According to ML-r2SCAN+rVV10, a neutral Nd vacancy in Nd8MoC3F4 (R3m) (Nd-rich) has a defect formation energy of 2.3 eV. According to ML-r2SCAN+U, a neutral vacant S site in Ga2VS4 (Imma) (S-rich limit) has a defect formation energy of 2.6 eV. At the ML-DFT-r2SCAN level, a neutral Rh vacancy in Rh3PdSi4 (P21/m) (Rh-rich) shows a defect formation energy of 2.6 eV. At the ML-DFT-r2SCAN level, a neutral vacant N site in Mg5Ti2N6 (C2/c) (N-rich limit) shows a defect formation energy of 3.2 eV. According to ML-r2SCAN+rVV10, a neutral Mg vacancy in MgTl2SiP4 (I-42m) (Mg-rich) has a defect formation energy of 3.9 eV. According to ML-DFT-r2SCAN, a neutral vacant N site in Ca2Si5N8 (Pmn2_1) (N-rich limit) has a defect formation energy of 4.7 eV. According to ML-DFT-r2SCAN, a neutral vacant N site in Ba3NTe (P6_3/mmc) (N-rich limit) has a defect formation energy of 2.3 eV. At the ML-DFT-r2SCAN level, a neutral In vacancy in Ho3In5O12 (Ia-3d) (In-rich) shows a defect formation energy of 7.2 eV. At the ML-DFT-r2SCAN level, a neutral vacant Al site in Y10IrAl3 (P6_3/mmc) (Al-rich limit) shows a defect formation energy of 2.1 eV. According to ML-DFT-r2SCAN, a neutral vacant Ca site in BaCa2Ge2 (I4/mmm) (Ca-rich limit) has a defect formation energy of 2.0 eV. According to ML-DFT-r2SCAN, a neutral vacant La site in LaRhIrAl5 (Imm2) (La-rich limit) has a defect formation energy of 4.3 eV. At the ML-r2SCAN+U level, a neutral O vacancy in Ba2CoGe2O7 (C2/c) (O-rich) shows a defect formation energy of 3.6 eV. According to ML-DFT-r2SCAN, a neutral vacant Si site in La6SiN4 (Cmcm) (Si-rich limit) has a defect formation energy of 2.1 eV. According to ML-DFT-r2SCAN, a neutral vacant As site in Sc2AsP (P4/mmm) (As-rich limit) has a defect formation energy of 3.1 eV. According to ML-DFT-r2SCAN, a neutral vacant O site in NaLiCu2Se2O2 (P-1) (O-rich limit) has a defect formation energy of 2.3 eV. According to ML-r2SCAN+rVV10, a neutral Se vacancy in Rb4BeSe3 (C2/m) (Se-rich) has a defect formation energy of 4.2 eV.